Zr11CuP8 [Amm2] / ML-r²SCAN / estimated E<sub>gap</sub> 0.00 eV
aluminum antimonide (001)–PdSn interface / ML-r²SCAN / interfacial energy γ 0.46 J/m^2